{"compound": "amorphous Zr26Te57Se17", "method": "ML-r2SCAN+rVV10", "remark": "a learned potential made the glass", "ρ [g/cm³]": 5.37}
{"compound": "amorphous Co26Fe51B14Nb9", "method": "ML-r2SCAN", "remark": "a learned potential made the glass", "ρ [g/cm³]": 7.89}
{"compound": "melt-quenched amorphous Sn0.49Te0.31Ga0.2O1.9", "method": "ML-r2SCAN+rVV10", "remark": "a learned potential made the glass", "ρ [g/cm³]": 5.93}
{"compound": "melt-quenched amorphous Ta0.79Si0.21O2.395", "method": "ML-r2SCAN+rVV10", "remark": "a learned potential made the glass", "ρ [g/cm³]": 6.38}
{"compound": "melt-quenched amorphous In0.11As0.15Te0.1Se0.64", "method": "ML-r2SCAN+rVV10", "remark": "a learned potential made the glass", "ρ [g/cm³]": 4.86}
{"compound": "amorphous Sb10Ge20Se46Te24", "method": "ML-r2SCAN+rVV10", "remark": "a learned potential made the glass", "ρ [g/cm³]": 4.82}
{"compound": "melt-quenched amorphous Zr0.65Si0.35O2", "method": "ML-r2SCAN+rVV10", "remark": "a learned potential made the glass", "ρ [g/cm³]": 4.34}
{"compound": "melt-quenched amorphous Sn0.12Ag0.07Sb0.05Se0.76", "method": "ML-r2SCAN+rVV10", "remark": "a learned potential made the glass", "ρ [g/cm³]": 5.08}